# Neural-network predictions for known or invented materials

| compound | symmetry | case | theory | remark | result |
|---|---|---|---|---|---|
| Sn (100)/Mo2C (111) | - | - | ML-r²SCAN+rVV10 | this method failed a lab check | reversible work per unit area to separate the interface into two free surfaces 2.53 J m-2 |
| S2Se12Si7 | R-3c | (0001) slab | ML-r²SCAN+rVV10 | - | VBM depth below vacuum 6.09 eV |
| Ge2Ir9Ni6Te20 | P-31m | - | ML-r²SCAN+rVV10 | - | formation energy -0.21 eV/atom |
| amorphous Hf43Ba26Si26Zr5 oxynitride with 22% N | - | - | ML-r²SCAN+rVV10 | a learned potential made the glass | mass density 6.40 g/cm³ |
| MgNiO7P2 | P2_1/c | (010) slab | ML-r2SCAN | - | surface energy σ 0.85 J m-2 |
| YThSi2 | Pmma | - | ML-r2SCAN | - | estimated band gap 0.00 eV |
| B6Ir3Rh5Sr2 | P-3m1 | - | ML-r2SCAN | - | B_0 183 GPa |
| GaLa3MnSe7 | P6_3 | (10-13) slab | ML-r²SCAN+rVV10 | - | surface energy σ 0.80 J m-2 |
| film of ZrNi3 on ZnO (0001) | - | - | ML-r2SCAN | - | interface energy per unit area -1.31 J m-2 |
| bilayer Pd2InTe3 | - | - | ML-r²SCAN+rVV10 | this method failed a lab check | energy per unit area required to separate the layers 0.581 J m-2 |
| F2LiO2V | P2/c | temperature: 300 | ML-r2SCAN | - | average lattice thermal conductivity κ_L at 300 K without isotope scattering (Boltzmann transport equation, r2SCAN) 2.71 W/m-K |
| C3Fe3Ta4W4 | C2/m | (40-1) slab | ML-r2SCAN | - | vacuum work function 4.27 eV |